Surrogate-model predictions

ML-hybrid DFT (HSE06) gives the In(Hf)–Sc(Hf) center in o-HfO2 [Pca2_1] (remark: shallow levels aren't counted) a transition level ε(2-/0) measured from the VBM of 1.14 eV. ML-hybrid DFT (HSE06) predicts that the F(i)–Mn(i) center in 4H-SiC (remark: shallow levels aren't counted) has a transition level ε(+/2+) measured from the VBM of 0.58 eV. ML-predicted hybrid DFT (HSE06) predicts that the Hf(Al)–Mo(Al) center in theta-Al2O3 (remark: shallow levels aren't counted) has a transition level ε(0/+) measured from the VBM of 4.91 eV. estimated hybrid DFT (HSE06) gives Sc on Ga's site next to Ti on Ga's site in wurtzite GaN [P63mc] (remark: shallow levels aren't counted) a transition level ε(0/+) measured from the VBM of 2.85 eV. ML-hybrid DFT (HSE06) gives the Fe(Zr)–Mg(Zr) center in baddeleyite (ZrO2) (remark: shallow levels aren't counted) a transition level ε(+/2+) measured from the VBM of 0.4 eV.